Machine-learning estimates, not calculations

[estimated r2SCAN+rVV10] rhombohedral RbErS2 (10-14) covered by monoclinic MoO2 (100) (remark: this method failed a lab check: work of separation): work of separation per unit area = 0.88 J/m²
[estimated r2SCAN+rVV10] trigonal BaZnO2 (10-10) covered by orthorhombic SrZnO2 (001): work of separation per unit area = 1.92 J/m²